A fitted model's guesses for materials that may not exist (not calculations):

| Crystal | Symmetry | Theory | Plasma frequency [eV] |
|---|---|---|---|
| SrRh<sub>9</sub>P<sub>3</sub> | C2/m, No. 12 | ML-DFT-r2SCAN | 3.10 |